Rough figures, taken from calculations and perturbed at random

Compound & Symmetry & System & Functional & Remark & Result \\
\hline
Si3N4 & P63/m & migration of interstitial Au, β-phase, charge -1 & approximate r2SCAN & - & migration barrier (along [0 0 1]) 0.13 eV \\
bulk 2H-MoS2 & - & interstitial Cr in the +1 charge state, unpaired electrons: 5 & approximate HSE06 & - & rate-limiting migration barrier (within the (0 0 1) plane) 0.77 eV \\
HfZrO4 & Pc & scandium in place of one hafnium atom beside gallium at a hafnium site, an ordered alloy & approximate HSE06 & Ga_Hf–Sc_Hf(-4) can rearrange into a lower defect; some electrons of Ga_Hf–Sc_Hf(-4) may be the host's own; the host may rearrange around Ga_Hf–Sc_Hf(-4) & -2/-4 level relative to the VBM 5.47 eV \\
ZnTe & - & interstitial In atom [+1], zinc-blende & approximate r2SCAN & The lowest form's or the saddle's largest moves, in the smaller cell and then in HSE06, add up to over 0.8 Å, so HSE06's value is less sure & migration enthalpy (in all three dimensions) 0.83 eV \\
polar orthorhombic HfO2 & - & N on O's site next to Sr on Hf's site & approximate HSE06 & - & binding energy (attraction positive) for N_O(0) + Sr_Hf(-2) → N_O–Sr_Hf(-2) -0.08 eV \\
rock-salt MgO & - & nearest-neighbour configuration of Ti at a site normally held by Mg and Na on the Mg sublattice & approximate HSE06 & - & transition level for 0/-1 relative to the VBM 5.56 eV \\
YOF & - & vacancy-assisted Be on Y sites (with V_Y) with charge -4, rhombohedral & approximate r2SCAN & The guest and the vacancy have formal charges of one sign, so they may repel, and be kept together only by the definition; The lowest form's or the saddle's largest moves, in the smaller cell and then in HSE06, add up to over 0.8 Å, so HSE06's value is less sure & hopping barrier for long-range diffusion (within the (0 0 1) plane) 2.37 eV \\
monoclinic ZrO2 & - & nearest-neighbor pair of a H atom at an interstitial site and Ta at a Zr site & approximate HSE06 & - & binding energy evaluated at the host's own trapped hole's level 0.08 eV \\